Machine-learning estimates, not calculations

Formula, Functional, Remark, Work of separation [J/m²]
Cd(0001) on top of BeF₂(101̄0), ML-estimated r2SCAN+rVV10, this method failed a lab check: work of separation, 0.4
MgCu₂(110) on top of ZrN(100), ML-estimated r2SCAN+rVV10, -, 2.2
NdSb(100) on top of Er(101̄1), ML-estimated r2SCAN+rVV10, -, 1.7
Ta₄AlC₃(0001) on top of Pt(100), ML-estimated r2SCAN+rVV10, -, 6.6
TaRu(101) on top of tetragonal ZrO₂(101), ML-estimated r2SCAN+rVV10, this method failed a lab check: work of separation, 2.4
ZrN(100) on top of P(010), ML-estimated r2SCAN+rVV10, this method failed a lab check: work of separation, 1.1
Pnma HfSi(210) on R-3m Ca2PI(0001), ML-estimated r2SCAN+rVV10, this method failed a lab check: work of separation, 0.3
ZrPtGe(101) on top of PaAs(100), ML-estimated r2SCAN+rVV10, -, 2.1